Machine-learning estimates, not calculations

* orthorhombic Si2N2O, scandium replacing a silicon atom next to scandium at a silicon site: surrogate HSE06 binding energy of the complex formed via Sc_Si(0) + Sc_Si(0) → Sc_Si–Sc_Si(0) 0.56 eV
* CdTe in F-43m, Sc_Cd + V_Cd complex [-1], zinc-blende: estimated r2SCAN migration barrier 1.21 eV
* α-quartz SiO2, I_O–V_O pair in the +3 charge state: ML-r2SCAN migration barrier 3.78 eV
* MgO in Fm-3m, Ge on Mg's site next to P on Mg's site: ML-estimated HSE06 (remark: shallow levels aren't counted) transition level above valence band (+3/+1) 3.7 eV
* hafnon, HfSiO4, one W atom in place of a host Hf atom and the Cd_Si substitutional defect side by side: ML-estimated HSE06 (remark: shallow levels aren't counted) ε(-4/-5) referenced to the valence band edge 6.97 eV
* CuAu-type InGaAs2, Lu on Ga's site next to a vacancy of Ga, an ordered alloy: ML-predicted HSE06 association energy for Lu_Ga(0) + v_Ga(-2) → Lu_Ga–v_Ga(-2) 0.26 eV
* wurtzite GaN, nearest-neighbour configuration of an interstitial Be atom and the Cu interstitial: ML-estimated HSE06 charge-conserving binding energy for Be_i(+2) + Cu_i(-1) → Be_i–Cu_i(+1) 1.92 eV
* wurtzite AlN, complex of a vacancy on the Al sublattice and a single Si atom replacing N at nearest-neighbour separation: ML-predicted HSE06 fixed-charge binding energy for Si_N(+3) + v_Al(+1) → Si_N–v_Al(+4) 7.89 eV
* Si3N4 in P63/m, interstitial Ta diffusion, β-phase, charge 0: ML-r2SCAN migration barrier 0.62 eV
* monoclinic ZrO2 in P21/c, 1NN complex of the Ba_Zr substitutional defect with Al substituting for Zr: estimated HSE06 binding energy, neutral complex from neutral partners 1.89 eV
* zinc-blende BAs, Cu on B's site next to interstitial Cu: ML-estimated HSE06 (remark: shallow levels aren't counted) ε(0/-1) referenced to the valence band edge 0.67 eV
* 3C-SiC, nearest-neighbour pair of the Cl_i defect and a single Cr interstitial: ML-predicted HSE06 (remark: shallow levels aren't counted) transition level below conduction band (+3/+2) 1.8 eV
* bulk hexagonal BN, Ti on B's site next to W on B's site: ML-predicted HSE06 (remark: shallow levels aren't counted) transition level above valence band (+2/+1) 1.86 eV
* bixbyite In2O3, P_In substitutional defect with a single In atom replacing O as its nearest neighbour: surrogate HSE06 binding energy (positive if they attract) (In_O(+1) + P_In(+2) → In_O–P_In(+3)) 1.31 eV
* W, F_W bound to a nearest-neighbour W vacancy, bcc: surrogate r2SCAN diffusion barrier 1.6 eV
* SnO2, diffusing C interstitials with charge 0, rutile: ML-estimated r2SCAN migration enthalpy 1.69 eV
* sapphire (Al2O3), complex of a single H interstitial and substitutional Te on the O site at nearest-neighbour separation: ML-predicted HSE06 Fermi-level-dependent binding energy at the valence band's top -0.9 eV
* ZrSiO4 in I41/amd, C migration by the interstitial mechanism, zircon-type, charge +4: estimated HSE06 migration energy 1.96 eV
* anatase TiO2 in I41/amd, Zr occupying one Ti site in the first coordination shell of the Na_Ti substitutional defect: ML-estimated HSE06 binding energy (positive if they attract) (Na_Ti(-3) + Zr_Ti(0) → Na_Ti–Zr_Ti(-3)) -0.05 eV
* hexagonal La2O3, substitutional Sr on the La site with the Sn-on-La substitution as its nearest neighbour: ML-predicted HSE06 (remark: shallow levels aren't counted) transition level above valence band (0/-2) 3.72 eV
* HfZrO4 in Pc, substitutional Mn on the Hf site directly beside Te on the O sublattice, an ordered alloy: estimated HSE06 binding energy for Mn_Hf(-3) + Te_O(0) → Mn_Hf–Te_O(-3) 1.19 eV
* fluorite CaF2, nearest-neighbor pair of a vacant F site and C at a Ca site: ML-estimated HSE06 binding energy of the pair in charge state -2 2.22 eV
* β-Ga2O3 in C2/m, Fe_Ga-Ti_Ga complex: surrogate HSE06 (remark: shallow levels aren't counted) ε(+1/0) − E_V 3.28 eV
* polar orthorhombic HfO2, Mn atom at an interstitial site beside Li substituting for Hf: estimated HSE06 (remark: shallow levels aren't counted) depth of the -2/-3 level below the CBM 1.52 eV
* α-BeO, single Li interstitial directly beside Nb on the Be sublattice: ML-predicted HSE06 binding energy (positive if they attract) (between neutral defects) 2.88 eV
* InGaZnO4 in P2/m, complex of Ag in place of one Ga atom and an As atom occupying a Ga site, an ordered alloy: surrogate HSE06 pair binding energy (Ag_Ga(-1) + As_Ga(+2) → Ag_Ga–As_Ga(+1)) 1.06 eV
* diamond-cubic Ge in Fd-3m, nearest-neighbor pair of a F atom at an interstitial site and N replacing a Ge atom: estimated HSE06 reaction energy gain for N_Ge(+1) + F_i(-1) → N_Ge–F_i(0) 1.13 eV
* GeO2 in P42/mnm, Ga migration by the vacancy mechanism, rutile, on Ge's site, paired with a vacancy of Ge, charge -5: ML-r2SCAN migration barrier 2.31 eV
* AlAs in F-43m, Sn migration by the interstitial mechanism, zinc-blende, charge +2: ML-estimated r2SCAN kinetic barrier to long-range diffusion 1.36 eV
* bixbyite scandium sesquioxide, diffusion of interstitial vanadium, singly positive: estimated DFT-r2SCAN migration barrier 1.87 eV
* SiGe, ordered as zinc blende (the real alloy is random), Na_i defect and Sb substituting for Si on neighbouring sites: ML-predicted HSE06 (remark: shallow levels aren't counted) (+2/0) level measured from the valence band maximum 0.91 eV
* Cu2O in Pn-3m, interstitial Cl next to interstitial vanadium (V, which isn't a vacancy): ML-estimated HSE06 hybrid DFT binding energy E_b (energy cost of separating the pair) for neutral pair from neutral constituents 1.78 eV